Machine-learning estimates, not calculations

| compound | theory | remark | W_sep [J/m²] |
|---|---|---|---|
| Ca-terminated CaTiO3(010)/TiAl(101) interface | estimated r²SCAN+rVV10 | this method failed a lab check: a work of adhesion's change between two substrates | 1.11 |
| cubic AlAs(111)A on top of trigonal CaCd2Sb2(0001) | estimated r²SCAN+rVV10 | - | 0.94 |
| rhombohedral LiTaO3(11-20) on top of tetragonal FeF2(001) | estimated r²SCAN+rVV10 | - | 1.54 |
| hexagonal Mo2GaC(0001) on top of orthorhombic Ta3N5(001) | estimated r²SCAN+rVV10 | this method failed a lab check: work of separation | 3.72 |
| pyrite-type RuTe2(100) on top of tetragonal HgCdTe2(112) [zincblende (110)] | estimated r²SCAN+rVV10 | - | 0.69 |
| P63/mmc TaS2(0001) on Fm-3m ThSe(100) | estimated r²SCAN+rVV10 | - | 2.02 |
| Fm-3m NiSi2(110) on Pm-3m Ti3InN(100) | estimated r²SCAN+rVV10 | - | 2.93 |
| Fm-3m ScSe(100) on P4mm PbTiO3(210) | estimated r²SCAN+rVV10 | this method failed a lab check: work of separation | 1.77 |
| orthorhombic Zn2SnO4(101) [spinel (111)] on top of cubic ZrO2(111) | estimated r²SCAN+rVV10 | - | 0.92 |
| Ti-terminated TiB2(0001)/Ni(111) interface | estimated r²SCAN+rVV10 | this method has passed no lab check, and failed one on pairs that react | 5.6 |
| trigonal TiSe2(0001) on top of cubic HoTe(100) | estimated r²SCAN+rVV10 | - | 0.98 |
| cubic FeCo(110) on top of cubic LaSn3(100) | estimated r²SCAN+rVV10 | - | 2.91 |
| tetragonal Mo2B(211) on top of L12 HfIr3(100) | estimated r²SCAN+rVV10 | - | 5.7 |
| Fd-3m MgCu2(100) on P-3m1 SrMg2N2(10-11) | estimated r²SCAN+rVV10 | this method failed a lab check: work of separation | 1.34 |
| cubic Nb3Ge(110) on top of cubic Rb2PbCl6(110) | estimated r²SCAN+rVV10 | this method failed a lab check: work of separation | 2.54 |
| sulvanite-type Cu3TaTe4(110) on top of cubic KBr(110) | estimated r²SCAN+rVV10 | - | 0.45 |
| rhombohedral MgPdF6(01-12) on top of tetragonal SrTiN2(001) | estimated r²SCAN+rVV10 | - | 2.1 |
| AlB2-type YSi2(10-10) on top of tetragonal WSi2(001) | estimated r²SCAN+rVV10 | - | 2.28 |
| rhombohedral NaLuS2(0001) on top of tetragonal Cu2ZnGeSe4(101) | estimated r²SCAN+rVV10 | - | 0.43 |
| Mn5Si3-type Y5Si3(10-10) on top of Td-WTe2(001) | estimated r²SCAN+rVV10 | - | 1.49 |
| orthorhombic NiGe(001) on top of orthorhombic Co2Si(001) | estimated r²SCAN+rVV10 | - | 3.53 |
| P6/mmm ScB2(11-20) on Fm-3m LaH2(111) | estimated r²SCAN+rVV10 | - | 2.03 |
| cubic ErNiSb(110) on top of cubic PbSe(110) | estimated r²SCAN+rVV10 | - | 1.87 |
| trigonal IrGe4(10-10) on top of orthorhombic FeB(110) | estimated r²SCAN+rVV10 | - | 2.4 |